Estimated by a model fitted to DFT

ML-estimated r2SCAN run on SiC [P63mc], interstitial Hf [+1], 4H finished: activation energy for migration = 2.26 eV
ML-HSE06 run on polar orthorhombic HfO2 [Pca21, No. 29], complex formed by carbon on the oxygen site and the vanadium interstitial finished: pairing energy (energy released on pairing) for (C(O)-vanadium(i)) (q = -2) from C(O) (q = -2) + vanadium(i) (q = 0) = 0.74 eV
ML-HSE06 run on wurtzite AlN [P63mc], Mn on Al's site next to Na on Al's site (remark: shallow levels aren't counted) finished: transition level above valence band (+2/+1) = 0.23 eV
ML-estimated HSE06 run on HfZrO4 [Pc], one K atom in place of a host Zr atom adjacent to Fe substituting for Zr, an ordered alloy (remark: shallow levels aren't counted) finished: +2/+1 level, VBM-referenced = 0.53 eV
ML-HSE06 run on wurtzite GaN [P63mc], vacancy of Ga next to interstitial C (remark: shallow levels aren't counted) finished: 0/-1 ionization level above the VBM = 1.81 eV
surrogate HSE06 run on α-Al2O3, complex of the W_Al substitutional defect and Mg on the Al sublattice at nearest-neighbour separation (remark: shallow levels aren't counted) finished: -1/-2 thermodynamic level (from VBM) = 7.02 eV
ML-HSE06 run on β-Si3N4, Nb on Si's site next to interstitial Li finished: binding energy (positive if they attract) (Nb_Si(+1) + Li_i(+1) → Nb_Si–Li_i(+2)) = -0.36 eV
ML-estimated HSE06 run on baddeleyite (ZrO2), interstitial Be next to interstitial F (remark: shallow levels aren't counted) finished: position of the +2/+1 level above the VBM = 0.69 eV